Approximate values from a learned model for possibly hypothetical materials:

## Cu₂CaMoO₆ in P2₁/c, no. 14, substitutional Li on the Cu site
ML-r2SCAN with HSE06 band edges results
remark: further charges may be stable
transition level above valence band (0/-1): 1.1 eV